{"compound": "interface between ZnMo and HfO2, with 2 interfacial O atoms per nm²", "method": "ML-r²SCAN", "remark": "a learned potential made the glass", "unrelaxed W_sep [J/m²]": 2.19}
{"compound": "AgUO4 (silver uranium oxide)", "space_group": "Cmmm", "method": "ML-r2SCAN+U", "remark": "without LO-TO splitting", "highest-frequency Γ mode without LO–TO splitting [cm^-1]": 734}
{"compound": "Sr2Sn4InGe3 (strontium tin indium germanide)", "space_group": "P-4m2", "system": "(1 1 2) surface", "method": "ML-r²SCAN", "vacuum work function [eV]": 3.81}
{"compound": "Hf3AlC", "space_group": "Pm-3m", "system": "(111) surface", "method": "ML-r²SCAN", "vacuum work function [eV]": 4.56}
{"compound": "amorphous Si60Ca23Na17 oxide", "method": "ML-r2SCAN+rVV10", "remark": "a learned potential made the glass", "mass density [g/cm³]": 2.56}
{"compound": "Hf6FePO16", "space_group": "P6_1", "method": "ML-r2SCAN+U", "remark": "without LO-TO splitting", "highest-frequency Γ mode without LO–TO splitting [cm^-1]": 964}
{"compound": "orthorhombic Cu2SnTe3(101) on top of rhombohedral La4Ti3O12(0001)", "method": "ML-r2SCAN+rVV10", "remark": "this method failed a lab check", "work of separation W_sep [J/m²]": 0.66}
{"compound": "Ca2MgMoO6", "space_group": "P21", "system": "at 300 K", "method": "ML-r2SCAN+U", "κ_L (isotopically pure) [W/(m·K)]": 4.2}
{"compound": "Cs2Rb2AgF5 (cesium rubidium silver fluoride)", "space_group": "C2", "method": "ML-r²SCAN", "hole effective mass m_p* [m_e]": 9.3}
{"compound": "a-Si0.55Al0.45O1.18N0.39", "method": "ML-r2SCAN+rVV10", "remark": "a learned potential made the glass", "mass density [g/cm³]": 2.82}
{"compound": "Sr4Zn3Al3Si17 (strontium zinc aluminum silicide)", "space_group": "Pm", "system": "(0 1 1) surface", "method": "ML-r²SCAN", "surface energy [J/m²]": 0.94}
{"compound": "Ti2VNi4Sn2", "space_group": "P-4m2", "system": "(001) surface", "method": "an ML model of the study of adsorption in HSE06+D4 (starting from r2SCAN's structures)", "ΔE_ads of H (HSE06-D4) [eV]": -0.59}
{"compound": "monolayer SnS on ZrTe2", "method": "ML-r2SCAN+rVV10 with HSE06 band edges", "remark": "this method failed a lab check", "φ_Bn [eV]": 1.76}
{"compound": "cubic HgF2(110) on top of cubic Ge(110)", "method": "ML-r2SCAN+rVV10", "remark": "this method failed a lab check", "work of separation W_sep [J/m²]": 2.44}
{"compound": "a-Ga5Al4Te32Se59 (at.%)", "method": "an ML model of a learned potential", "mass density [g/cm³]": 4.80}
{"compound": "Sr2Sc2O5 (strontium scandium oxide)", "space_group": "Pbcm", "system": "(1 0 0) surface, from the bulk band edges", "method": "ML-HSE", "ionization potential (IP) [eV]": 5.36}
{"compound": "ScInHfS5 (scandium indium hafnium sulfide)", "space_group": "I4_1/amd", "method": "ML-r2SCAN and r2SCAN+rVV10", "ε_s": 16.7}
{"compound": "Lu2GdO4Br", "space_group": "P4/mmm", "method": "ML-r2SCAN and HSE06", "ε_s": 14.5}
{"compound": "ZrW4 intermetallic", "space_group": "C2/m", "system": "(0 0 1) surface", "method": "ML-r²SCAN", "vacuum work function [eV]": 3.42}
{"compound": "V4Sr2KSi2N11(1 1 0)", "space_group": "P4bm", "method": "ML-r²SCAN", "ionization potential (IP) [eV]": 3.59}
{"compound": "hexagonal HfB2(0001) on top of rhombohedral Ca2PI(10-14), lattice match 2", "method": "ML-r2SCAN+rVV10", "remark": "this method failed a lab check", "work of separation W_sep [J/m²]": 1.56}
{"compound": "a-Ti11As45Te44 (at.%)", "method": "ML-r2SCAN+rVV10", "remark": "a learned potential made the glass", "tensile modulus [GPa]": 23.8}
{"compound": "YSc3C3 (yttrium scandium carbide)", "space_group": "R3c", "method": "ML-HSEsol", "ε_s": 54.9}
{"compound": "Zr4N5 (zirconium nitride)", "space_group": "I4/m", "method": "ML-r²SCAN", "α_V/3 at room temperature [ppm/°C]": 7.2}
{"compound": "interface between InRu and ZrO2", "method": "ML-r²SCAN", "remark": "a learned potential made the glass; this method failed a lab check", "effective work function [eV]": 3.97}
{"compound": "LaPd2Si (lanthanum palladium silicide)", "space_group": "Pnma", "system": "(2 1 0) surface", "method": "ML-GGA-PBEsol", "vacuum work function [eV]": 3.63}
{"compound": "wolframite-type InNbO4(110)/cubic Si(100) heterojunction, lattice match 2", "method": "ML-r2SCAN+rVV10 with HSE06 band edges", "valence band offset ΔE_v (positive if lower in the substrate) [eV]": -3.56}
{"compound": "AlGaN (68.75% Al)/ZnO on a (10−10) Al0.1875Ga0.8125N substrate", "method": "ML-HSE06 + SOC", "remark": "this method failed a lab check", "conduction band offset ΔE_c (positive if lower in the first layer) [eV]": -1.10}
{"compound": "B1 KF(100)/orthorhombic Na3AgO2(011) heterojunction, lattice match 2", "method": "ML-r2SCAN+rVV10 with HSE06 band edges", "valence band offset ΔE_v (positive if lower in the substrate) [eV]": -4.91}
{"compound": "film of Os(0001) on MnP-type NiGe(210)", "method": "ML-r2SCAN+rVV10", "remark": "this method failed a lab check", "work of separation W_sep [J/m²]": 3.34}
{"compound": "cubic PtP2(110)/cubic Ge(110) heterojunction, lattice match 2", "method": "ML-r2SCAN+rVV10 with HSE06 band edges", "valence band offset ΔE_v (positive if lower in the substrate) [eV]": -0.80}
{"compound": "ordered Mg0.4Zn0.6Te(1 0 0)", "space_group": "C2", "system": "from the bulk band edges", "method": "ML-r2SCAN+rVV10", "ionization potential (IP) [eV]": 5.79}